These calculated values have been blurred a little, so none is exact.

Going by approximate HSE06, the association energy for neutral pair from neutral constituents (positive means attraction) for the phosphorus–phosphorus complex (P_Si–P_Si) in Si should be about 0.48 eV.
Approximate HSE06 association energy for neutral pair from neutral constituents (positive means attraction) for the carbon–hydrogen complex (C_N–H_i) in β-Si3N4: 3.99 eV.
The entry for the hydrogen–hydrogen complex (H_i–H_i) in quartz (SiO2) (#154) records the approximate HSE06 association energy for neutral pair from neutral constituents (positive means attraction) as 4.5 eV.
As for a vacancy of La next to interstitial H in rhombohedral LaAlO3 (R-3c) (remark: the host may rearrange around v_La–H_i(0)), the association energy for neutral pair from neutral constituents (positive means attraction) with approximate HSE06 comes out at about 6.39 eV.
We report the approximate HSE06 association energy for neutral pair from neutral constituents (positive means attraction) for the beryllium–germanium complex (Be_Ga–Ge_Ga) in β-Ga2O3 (#12) as about 3.37 eV.
The association energy for neutral pair from neutral constituents (positive means attraction) that approximate HSE06 assigns to the phosphorus–phosphorus complex (P_C–P_C) in 4H-SiC is about -1.06 eV.
For the association energy for neutral pair from neutral constituents (positive means attraction) of the nitrogen–zirconium complex (N_O–Zr_Ga) in monoclinic Ga2O3, approximate HSE06 yields 1.93 eV.
We report the approximate HSE06 association energy for neutral pair from neutral constituents (positive means attraction) for the chlorine–nitrogen complex (Cl_O–N_O) in ZnO as 1.9 eV.
As for the aluminum–carbon complex (Al_Si–C_i) in 4H-SiC, the association energy for neutral pair from neutral constituents (positive means attraction) with approximate HSE06 comes out at about 2.8 eV.
Question: For Be on B's site next to Si on B's site in h-BN (P63/mmc), what is the association energy for neutral pair from neutral constituents (positive means attraction) in approximate HSE06? Answer: about 4.30 eV.
Estimated association energy for neutral pair from neutral constituents (positive means attraction) for Bi on Ge's site next to S on Ge's site in diamond-cubic Ge (Fd-3m) (remark: a level of Bi_Ge–S_Ge(0) may be missing) (approximate HSE06): 0.6 eV.
In the approximate HSE06 description of the silicon–hydrogen complex (Si_Ge–H_i) in Ge, the association energy for neutral pair from neutral constituents (positive means attraction) is about -0.2 eV.
For N on As's site next to interstitial Li in zinc-blende GaAs (F-43m), approximate HSE06 gives the association energy for neutral pair from neutral constituents (positive means attraction) as about -0.2 eV.
